compound, space group, case, functional, remark, result
ordered In0.75Ga0.25P, P-43m, gallium-site magnesium (Mg_{Ga}), ML-HSE06 hybrid DFT, further charges may be stable, transition level above valence band (0/-1) 0.05 eV
In0.375Al0.375Ga0.25As0.6875P0.3125/AlAs0.8125Sb0.1875 on GaAs0.6875Sb0.3125(001), -, -, ML-HSE06+SOC, this method failed a lab check, electron barrier from the first layer into the second 0.09 eV
La-Sn compound La3Sn, Pm-3m, -, ML-DFT (PBEsol), -, shear modulus 24.8 GPa
Sn(100)–LiF(110) interface, -, -, ML-r2SCAN+rVV10 with HSE06 band edges, -, electron barrier 6.11 eV
SiV4Se8, F-43m, -, ML-r2SCAN+U and PBEsol+U, -, static dielectric constant 15.0
amorphous Mg37.6Ti8.3O54.1, -, -, ML-r2SCAN+rVV10, a learned potential made the glass, density 3.17 g/cm³
NdCu2Sn2, I4/mmm, -, ML-r2SCAN meta-GGA, -, formation energy -0.44 eV per atom
MoRu/amorphous HfSiO4 interface, -, -, ML-r2SCAN meta-GGA, a learned potential made the glass; this method failed a lab check, effective work function 4.30 eV
mercuric sulfide, P63mc, (10-11)-oriented surface, ML-r2SCAN+rVV10, -, ionization potential 5.65 eV
Ca2AlSi2N5, Cmc21, -, ML-r2SCAN meta-GGA, -, bulk modulus 157 GPa
Zn3BeSe4, P-43m, Li on Be's site, ML-DD-RSH-CAM, further charges may be stable, transition level above valence band (0/-1) 0.23 eV
Er3As2Te, P-3m1, (01-14)-oriented surface, ML-r2SCAN+rVV10, -, work function 3.19 eV
LiVPO4, Pnma, interstitial V, ML-HSE06 hybrid DFT, further charges may be stable, transition level above valence band (+1/0) 2.73 eV
amorphous Si27.2Sr10.7Y3.3O35.8N22.9, -, -, an ML model of a learned potential, -, density 3.44 g/cm³
La-Ni-In compound LaNiIn2, Cmcm, (001)-oriented surface, ML-r2SCAN meta-GGA, -, surface energy 1.11 J/m²
Mg2CoNb2O8 (magnesium cobalt niobium oxide), C2/c, (10-1)-oriented surface, ML-r2SCAN+U, -, ionization potential 6.40 eV
Ra10Bi4O3 (radium bismuth oxide), R-3, (0001)-oriented surface, ML-r2SCAN+rVV10, -, surface energy 0.40 J/m²
SrCdPF, P4/nmm, -, ML-r2SCAN meta-GGA, -, mean electron effective mass 0.275 electron masses
Ba3Ti3O8, Cmmm, -, ML-HSE06 hybrid DFT, -, predicted band gap 0.00 eV
RuSi26C27, F-43m, -, ML-r2SCAN meta-GGA, -, shear modulus 191 GPa
PbTiO3/AgTa0.75Sb0.25O3 on SrTiO3(001), -, -, an ML model of a dielectric-dependent hybrid+SOC, this method failed a lab check, electron barrier from the first layer into the second 0.34 eV
Zn3As2S2, I41/amd, -, ML-r2SCAN+rVV10, -, shear modulus 31.0 GPa
amorphous Ga oxynitride with 40% N, -, -, ML-r2SCAN with HSE06's shift, a learned potential made the glass; this method failed a lab check, predicted Tauc gap 2.72 eV
"Im-3m Li(100) on Pnma PtSi(100), fit 3", -, -, ML-r2SCAN+rVV10, this method failed a lab check, work of separation 2.65 J/m²